Estimated by a model fitted to DFT

According to ML-r2SCAN, vacancy-mediated lanthanum diffusion in BeO (P63mc) (wurtzite, on Be's site, paired with a vacancy of Be, charge -1) has an energy barrier for diffusion (excluding formation) of 2.74 eV.
According to ML-predicted HSE06, S on O's site next to interstitial K in monoclinic HfO2 (P21/c) has a binding energy (positive if they attract) (between neutral defects) of 0.38 eV.
At the ML-estimated r2SCAN level, interstitial nitrogen diffusion in Y2O3 (Ia-3) (bixbyite, charge -1) shows a migration energy of 1.58 eV.
According to ML-estimated r2SCAN, Pt interstitial with charge +1 in MgO (Fm-3m) (rock-salt) has a kinetic barrier to long-range diffusion of 0.69 eV.
According to ML-predicted HSE06, Hf(B) diffusing via V(B), q = -2 in BAs (F-43m) (zinc-blende) has a migration barrier of 3.81 eV.
According to ML-estimated HSE06, the 1NN complex of substitutional C on the Cu site with a single Al atom replacing Cu in Cu2O (Pn-3m) has a complex binding energy, Al_Cu(+1) + C_Cu(+1) → Al_Cu–C_Cu(+2) of 0.22 eV.
According to estimated HSE06, Al on Hf's site next to Cd on Hf's site in HfZrO4 (Pc) (an ordered alloy) has a binding energy (positive if they attract) (Al_Hf(0) + Cd_Hf(+1) → Al_Hf–Cd_Hf(+1)) of 1.16 eV.
According to surrogate HSE06, the Ca_B-V_B pair in h-BN (P63/mmc) (remark: shallow levels aren't counted) has a -1/-2 thermodynamic level below the CBM of 1.61 eV.
At the ML-estimated HSE06 level, interstitial Na with Ga substituting for Ge as its nearest neighbour in germanium shows a binding energy of the neutral pair of 1.15 eV.
At the ML-HSE06 level, the Cu-on-Ga substitution and an extra H atom between lattice sites on neighbouring sites in β-Ga2O3 shows a neutral binding energy of 3.44 eV.
At the ML-predicted HSE06 level, As on the N site paired with a Mn atom occupying an Al site in wurtzite AlN (P63mc) (remark: shallow levels aren't counted) shows a distance of the +2/+1 level below the conduction band of 4.41 eV.
At the ML-estimated HSE06 level, a vacant Ge site directly beside Zn occupying one Ge site in hexagonal GeO2 (remark: shallow levels aren't counted) shows a thermodynamic +1/0 level above the valence band of 0.9 eV.
At the estimated HSE06 level, the Li_Si-Be_i pair in diamond cubic Si shows a binding energy (positive if they attract) (Fermi level at mid-gap) of 1.79 eV.
At the estimated HSE06 level, W on the Zr sublattice with substitutional Mn on the Zr site as its nearest neighbour in monoclinic ZrO2 (remark: shallow levels aren't counted) shows a transition level for -2/-3 relative to the VBM of 5.01 eV.
At the ML-predicted HSE06 level, a complex of As in place of one N atom and an Y_Ga substitution in alpha-GaN (remark: shallow levels aren't counted) shows a location of ε(+2/+1) above the valence band edge of 0.12 eV.
At the estimated HSE06 level, substitutional Zr on the Ti site and the S-on-O substitution side by side in tetragonal SrTiO3 (I4/mcm) (remark: shallow levels aren't counted) shows a +2/0 level, VBM-referenced of 1.53 eV.
According to surrogate r2SCAN, vacancy-mediated Pt_Si (V_Si partner) in TiSi2 (C54) has a kinetic barrier to long-range diffusion of 1.32 eV.
At the surrogate HSE06 level, a nearest-neighbor pair of an O interstitial and Mn in place of one Al atom in α-Al2O3 (R-3c) shows a charge-conserving binding energy for Mn_Al(-1) + O_i(-2) → Mn_Al–O_i(-3) of -0.26 eV.
At the ML-estimated HSE06 level, the Ag_Ga-Al_Zn pair in crystalline InGaZnO4, with Ga and Zn ordered in rows shows a neutral complex dissociation energy of 2.64 eV.
According to ML-estimated HSE06, boron replacing a silicon atom next to nitrogen replacing a silicon atom in 4H-SiC has a binding energy (positive if they attract) (Fermi level at the valence band's top) of 0.43 eV.
At the estimated HSE06 level, Mo on Ti's site next to N on O's site in anatase TiO2 (remark: shallow levels aren't counted) shows a transition level for +1/0 relative to the VBM of 3.23 eV.
At the ML-HSE06 level, O-site C with an adjacent O vacancy in charge state +2 in SnO (P4/nmm) (tetragonal) shows a migration enthalpy of 1.42 eV.
According to ML-HSE06, the Nb_Si-V_Hf pair in HfSiO4 (I41/amd) (remark: shallow levels aren't counted) has a transition level above valence band (+1/-1) of 1.43 eV.
At the ML-predicted r2SCAN level, vacancy-mediated Sb diffusion in NiSi2 (Fm-3m) (fluorite-type, on Si's site, paired with a vacancy of Si) shows a migration barrier of 1.93 eV.
At the surrogate HSE06 level, N at an interstitial site paired with P at a site normally held by O at nearest-neighbour distance in rutile SnO2 (remark: shallow levels aren't counted) shows a transition level above valence band (+4/+2) of 1.6 eV.
According to ML-HSE06, the 1NN complex of an interstitial Cl atom with a single H interstitial in zinc-blende AlAs has a pair binding energy for a Fermi level at mid-gap of 1.13 eV.
At the estimated HSE06 level, Sr on Si's site next to interstitial Cu in alpha-quartz SiO2 (P3221) shows a binding energy of the complex formed via Sr_Si(0) + Cu_i(+2) → Sr_Si–Cu_i(+2) of 1.93 eV.
At the ML-HSE06 level, the Re_W-Zn_W pair in 2H-WS2 (P63/mmc) shows a neutral complex dissociation energy of 1.5 eV.
At the surrogate HSE06 level, the Pt_Ge-Sn_Si complex in zinc-blende SiGe (F-43m) (an ordered alloy) (remark: shallow levels aren't counted) shows a thermodynamic 0/-1 level above the valence band of 0.69 eV.
According to estimated HSE06, P on Zn's site next to interstitial vanadium (V, which isn't a vacancy) in ZnTe (F-43m) has an association energy for P_Zn¹⁻ + vanadium_i⁰ → (P_Zn–vanadium_i)¹⁻ (energy cost of separating the pair) of 0.93 eV.
According to surrogate HSE06, a complex of tellurium replacing a nitrogen atom and a zirconium atom occupying a silicon site in beta-Si3N4 (P63/m) (remark: shallow levels aren't counted) has a transition level above valence band (+2/+1) of 0.7 eV.
According to ML-predicted HSE06, a complex of Ga in place of one In atom and a vacant In site in zinc-blende InP has a binding energy with the Fermi level at the valence band's top of 0.1 eV.